Crystal	Space group	System	Functional	Remark	Result
largely disordered MgZr on amorphous SiO2	-	-	ML-DFT-r2SCAN	a learned potential made the glass	unrelaxed work of separation 2.48 J/m²
SiGe (001)–YIr2 interface	-	-	ML-r²SCAN with HSE06 band edges	this method failed a lab check	electron barrier 0.55 eV
Ba4ZnO5	I4	-	ML-DFT-r2SCAN	-	bulk modulus 70 GPa
rhombohedral Mn3Te6Rh3Se2	#166	-	ML-DFT-PBEsol	-	bulk modulus 66 GPa
hexagonal NaHgO2	#194	-	ML-r²SCANh	-	electronic permittivity 3.78
monoclinic Ca2GeSe4	#4	-	ML-DFT-r2SCAN	-	static permittivity 13.4
orthorhombic BiNbO4	#52	point defect Pt_{Bi}	an ML model of the study of a defect (r²SCAN, against HSE06's band edges)	further charges may be stable	defect's formation energy in mid-gap, under the growth that favours it 1.87 eV
Fe0.48Pt0.27B0.16C0.09 glass	-	-	ML-DFT-r2SCAN	a learned potential made the glass; the modulus is about 15% above a fully relaxed glass's	Young's modulus 138 GPa
orthorhombic SnGe5BiTe7	#69	-	ML-r²SCAN+rVV10	-	predicted band gap 0.00 eV
ScCoSnPd5Pb3	Imm2	-	ML-DFT-r2SCAN	-	energy of formation -0.38 eV per atom
CuZrTiO5	P212121	-	ML-DFT-r2SCAN	-	shear modulus 65 GPa
triclinic Ac4Ti3O12	#2	-	ML-DFT-r2SCAN	-	electronic permittivity by r2SCAN 4.73